Surrogate-model predictions

In (101) bonded to Ti₂N (110) by surrogate r2SCAN+rVV10 (remark: this method has passed no lab check, and failed one on pairs that react) → ideal work of separation 2.73 J/m^2
Pt₂Ge (10-10) with a NiGe (011) overlayer by surrogate r2SCAN+rVV10 → ideal work of separation 2.6 J/m^2
P63/mmc Ta2GaC(0001) on Fm-3m PrH2(111) by surrogate r2SCAN+rVV10 → ideal work of separation 2.7 J/m^2
Pbcn Mo2C(010) on Pm-3m Ni3Si(110) by surrogate r2SCAN+rVV10 → ideal work of separation 5.05 J/m^2
MgO (100) with an YCuO₂ (11-22) overlayer by surrogate r2SCAN+rVV10 → ideal work of separation 1.06 J/m^2
Cmc21 Ca3Ti2O7(100) on I41/a BaWO4(001) by surrogate r2SCAN+rVV10 → ideal work of separation 1.15 J/m^2
BaTe₃ (101) with a SrAgP (10-10) overlayer by surrogate r2SCAN+rVV10 → ideal work of separation 0.87 J/m^2
LaRu₂ (100) with a PdGa (100) overlayer by surrogate r2SCAN+rVV10 → ideal work of separation 2.78 J/m^2